Ge on Se's site in Sc2GeSe4 in C2/m was studied in ML-r2SCAN+rVV10 with HSE06 band edges (remark: further charges may be stable), where its transition level above valence band (0/-1) equals 0.4 eV.
BTc5N3 in Fmmm was studied in ML-HSE06 hybrid DFT, where its predicted band gap equals 0.0 eV.